Estimates, from a fitted model

For each compound: ML-estimated highest phonon frequency [meV]; ML-estimated characteristic Debye temperature [K]
Ta0.5La0.5 | 17.7, 160
magnesium selenate (MgSeO4) (C2/m) | 122, 470
Cd0.95Zn0.05SiAs2 | 49.5, 280
Fm-3m HoAs3.6B8.4 | 135, 530
Sr2Ni7O11 | 79.5, 420
SmSeI | 23.4, 160
RbPtN2 | 150, 200
neodymium dioxide (NdO2) | 87.3, 410
Fm-3m TmO | 42.7, 350
ClCuS2 | 53.2, 230
magnesium germanium phosphide (MgGeP2) | 50.0, 400
Si0.99Ge0.01 | 64.5, 620
P-1 CsCoPHO5 | 270, 300
R3 InMn2TaO6 | 90.5, 430
Rb4HgP2 | 42.0, 140
Cu3Te0.94Pt0.06S3Cl | 44.5, 250